Values estimated by a neural network for real and hypothetical materials (not calculations).

Ta6VGe2 (space group P-62m) was studied in ML-DFT (r2SCAN), where its imaginary part of the interband dielectric function at 2 eV equals 27.